BaReSb3 (Cmcm) by ML-r²SCAN => width of the hyperbolic region 0.000 eV
CaSrAu4Al2 (R-3m) by ML-r²SCAN => width of the hyperbolic region 0.016 eV
Mg6GeIn (R-3m) by ML-r²SCAN => width of the hyperbolic region 0.000 eV
Ni2CoB2 (P4/mbm) by ML-r²SCAN => width of the hyperbolic region 0.000 eV